Neural-network predictions for possibly hypothetical materials (not first-principles results).

- NaTl<sub>2</sub>Al<sub>3</sub>F<sub>12</sub> [R-3m]: ML-r²SCAN shifted to the HSE06 gap with spin–orbit coupling refractive index at 589 nm (across c) 1.56
- MnPdCl<sub>6</sub> [P-31c]: ML-r²SCAN+rVV10 shifted to the HSE06 gap refractive index at 589 nm (across c) 2.99
- MnRhGeO<sub>6</sub> [P4<sub>2</sub>nm]: ML-r²SCAN+U shifted to the HSE06 gap refractive index at 589 nm (across c) 2.61
- Zn2MnWO6 [R3, rhombohedral]: ML-r²SCAN+U shifted to the HSE06 gap refractive index at 589 nm (across c) 2.39
- Rb<sub>4</sub>NpPu<sub>3</sub>Se<sub>8</sub> [R-3m]: ML-r²SCAN+rVV10 shifted to the HSE06 gap refractive index at 589 nm (across c) 2.77
- Np<sub>3</sub>CuSiS<sub>7</sub> [P6<sub>3</sub>]: ML-r²SCAN shifted to the HSE06 gap refractive index at 589 nm (across c) 2.95
- Rb2CdMgP2 [P-6m2]: ML-r²SCAN+rVV10 shifted to the HSE06 gap refractive index at 589 nm (across c) 3.03
- Mg<sub>3</sub>Bi<sub>2</sub>S<sub>6</sub> [I4/mmm]: ML-r²SCAN shifted to the HSE06 gap refractive index at 589 nm (across c) 3.73
- LaZnAsO [P4/nmm]: ML-r²SCAN shifted to the HSE06 gap refractive index at 589 nm (across c) 3.39
- BaY2TiO6 [R3]: ML-r²SCAN shifted to the HSE06 gap refractive index at 589 nm (across c) 2.06
- TaVO5 [P4/nmm]: ML-r²SCAN shifted to the HSE06 gap refractive index at 589 nm (across c) 2.20
- Be6Mo3S14 [P3]: ML-r²SCAN+U shifted to the HSE06 gap refractive index at 589 nm (across c) 3.05